Estimated by a model fitted to DFT

Q: What does ML-r2SCAN+rVV10 give for Im-3m Fe (100) on Pm-3m BaNbO₃ (100)?
A: The interfacial work of separation is 3.8 J m-2.

Q: What does ML-r2SCAN+rVV10 give for I4/mmm MoSi₂ (001) on Fm-3m BaF₂ (110) (remark: this method failed a lab check: work of separation)?
A: The interfacial work of separation is 0.7 J m-2.

Q: What does ML-r2SCAN+rVV10 give for P4/mmm TiAlN₂ (001) [rock salt (100)] on R-3m RbLuS₂ (0001) (remark: this method failed a lab check: work of separation)?
A: The interfacial work of separation is 0.22 J m-2.

Task: estimate the ML-r2SCAN+rVV10 result for Pbcn Rh₂O₃ (001) on F-43m InP (110).
Answer: interfacial work of separation 1.99 J m-2

Task: estimate the ML-r2SCAN+rVV10 result for P6₃/mmc RhTe (10-11) on Fm-3m ScSe (100).
Answer: interfacial work of separation 1.83 J m-2

Task: estimate the ML-r2SCAN+rVV10 result for Im-3m Li (111) on P4₂/nmc HfO₂ (001) (remark: this method failed a lab check: work of separation).
Answer: interfacial work of separation 1.32 J m-2

Q: What does ML-r2SCAN+rVV10 give for the Ir (001)–SrSnO₃ (001) (orthorhombic perovskite type) interface (remark: this method failed a lab check: a work of adhesion's change between two substrates)?
A: The interfacial work of separation is 2.55 J m-2.

Q: What does ML-r2SCAN+rVV10 give for Pm-3m YPd₃ (100) on P6₃/mmc BaAgP (10-10) (remark: this method failed a lab check: work of separation)?
A: The interfacial work of separation is 1.87 J m-2.

Task: estimate the ML-r2SCAN+rVV10 result for Fm-3m Mg₂Ge (111) on 4H SiC (10-10).
Answer: interfacial work of separation 1.7 J m-2

Task: estimate the ML-r2SCAN+rVV10 result for I4₁/amd HfSiO₄ (100) on I4₁/amd TbPO₄ (100).
Answer: interfacial work of separation 2.02 J m-2

Task: estimate the ML-r2SCAN+rVV10 result for P6₃/mmc Be (0001) on Pnma SrSnO₃ (010) (remark: this method failed a lab check: work of separation).
Answer: interfacial work of separation 2.49 J m-2

Q: What does ML-r2SCAN+rVV10 give for Pm-3m HoTl(111) on Pa-3 PdSb2(111)?
A: The interfacial work of separation is 2.74 J m-2.

Q: What does ML-r2SCAN+rVV10 give for Cmcm TaB (111) on I4/mmm Hf₃Te₂ (001)?
A: The interfacial work of separation is 1.06 J m-2.

Task: estimate the ML-r2SCAN+rVV10 result for P63/mmc AuSn(0001) on R-3m Pt3Te4(0001).
Answer: interfacial work of separation 0.67 J m-2

Q: What does ML-r2SCAN+rVV10 give for Pmmn Ag₃Sn (001) on R-3m MoB₂ (10-11)?
A: The interfacial work of separation is 2.69 J m-2.

Task: estimate the ML-r2SCAN+rVV10 result for Pm-3m LaSn₃ (110) on Pnma Sb₂S₃ (100) (remark: this method failed a lab check: work of separation).
Answer: interfacial work of separation 0.76 J m-2

Task: estimate the ML-r2SCAN+rVV10 result for Im-3m Cs (100) on I4/mmm TaNi₂ (001).
Answer: interfacial work of separation 1.13 J m-2

Q: What does ML-r2SCAN+rVV10 give for I41/amd Sn(101) on Pm-3m LaPd3(111)?
A: The interfacial work of separation is 2.15 J m-2.

Q: What does ML-r2SCAN+rVV10 give for P2₁/c MoO₂ (10-1) on I-42d CaGeN₂ (100) (remark: this method failed a lab check: work of separation)?
A: The interfacial work of separation is 2.19 J m-2.

Q: What does ML-r2SCAN+rVV10 give for Fd-3m LuIr₂ (110) on Cmc2₁ Gd₃GaO₆ (110) (remark: this method failed a lab check: work of separation)?
A: The interfacial work of separation is 2.08 J m-2.

Q: What does ML-r2SCAN+rVV10 give for Fd-3m YRh₂ (111) on P4₂/mnm GeO₂ (101) (remark: this method failed a lab check: work of separation)?
A: The interfacial work of separation is 3.22 J m-2.

Task: estimate the ML-r2SCAN+rVV10 result for Fd-3m Fe₃O₄ (100) on Pm-3m Ti₃AlN (110).
Answer: interfacial work of separation 4.1 J m-2

Q: What does ML-r2SCAN+rVV10 give for P6₃/mmc Zn (10-10) on Pnma BaBr₂ (101) (remark: this method failed a lab check: work of separation)?
A: The interfacial work of separation is 0.28 J m-2.

Q: What does ML-r2SCAN+rVV10 give for Pm-3m NdZn (110) on Pnma Nb₂C (100)?
A: The interfacial work of separation is 2.97 J m-2.